Estimates, from a fitted model

For each compound: ML-estimated band gap energy [electronvolts]; ML-estimated volume per atom [Å³/atom]
CsRb7.5K0.5B21O36: 6.2 13.16
Zn0.2Ba0.8TeO3: 3.8 17.98
orthorhombic Ga2Mo3O12 (Pbcn): 3.9 15.56
La0.98Ga0.02CrO3: 3.0 11.69
K3La3Bi4Te6S6: 0.9 31.7
YTl2P2S7: 2.6 24.7
Sr2Rb4Zn11Sb10: 0.28 28.2
Cs4ZrSe4: 3.0 41.5